Q: What does ML-r²SCAN give for La4Y8Zr4Mn2Sn [P4/mmm]?
A: The imaginary dielectric function ε2 (interband only) at 0.75 eV is 53.